formula, space group, functional, result
Fr3Si2As6Ir2S14, P-1, ML-r2SCAN, ε_elec from r2SCAN 5.42
Ag2Mg3Br8, "C2/m, #12", ML-HSE06, optical dielectric constant 3.37
Li4PuSc5Te3S8, "P-1, #2", ML-HSE06, optical dielectric constant 6.58
Bi4Zr3O12, I-43d, ML-r2SCAN, ε_elec from r2SCAN 4.77
Pa2Mn3GeBi2O16, "C2/c, #15", ML-HSE06, optical dielectric constant 6.07
CaSnGeO5, "C2/c, #15", ML-r2SCAN, ε_elec from r2SCAN 3.41
Zn3V2S8, "Cmce, #64", ML-r2SCAN0, optical dielectric constant 6.28
Li3AlF6, "R3, #146", ML-r2SCAN, optical dielectric constant 1.96
Zr3GeO8, P213, ML-r2SCAN, ε_elec from r2SCAN 4.74
LiCd2GaSb2Te3Se4, "P-1, #2", ML-r2SCAN, ε_elec from r2SCAN 9.7
Sr2ZrWSi2O10, "Pna21, #33", ML-HSE06, optical dielectric constant 3.65
K3Rb2Hf2Sc5Ti3O20, Pmc21, ML-r2SCAN, ε_elec from r2SCAN 3.97
Ge2Te3, P-1, ML-HSE06, optical dielectric constant 8.2
Ba2CuTe3O12, "R-3m, #166", ML-HSE06, optical dielectric constant 3.65
Sc2(PO4)(OH), "Pnnm, #58", ML-HSE06, optical dielectric constant 3.27
GeO(SeO3), "C2/c, #15", ML-r2SCAN, optical dielectric constant 3.36
Ir2Mo3O12, "Pbcn, #60", ML-r2SCAN+U and HSE06, optical dielectric constant 4.67
Na3Zr2Mn2Co6O18, "Pmmn, #59", "ML-HSE06, on the structure from r2SCAN", optical dielectric constant 4.46
LiSeO3F, C2/m, ML-HSE06, optical dielectric constant 2.27
NaInTe2, "Pmc21, #26", ML-r2SCAN, optical dielectric constant 6.18
TlAu2CO4, "Ama2, #40", ML-r2SCAN, ε_elec from r2SCAN 5.66
AlSbTe3, "P21/m, #11", ML-r2SCAN and r2SCAN+rVV10, optical dielectric constant 11.1
AuIn5Se4Te4, "Cmm2, #35", ML-r2SCAN, ε_elec from r2SCAN 8.9
Ba2CuGe2O7, P-421m, ML-r2SCAN and HSE06, optical dielectric constant 3.09